Machine-learning estimates, not calculations

When the oxygen–indium complex (O_Hf–In_Hf) in monoclinic hafnia (P2_1/c) is calculated with ML-HSE06 (remark: shallow levels aren't counted), the (+1/0) charge transition level above the VBM is 1.18 eV.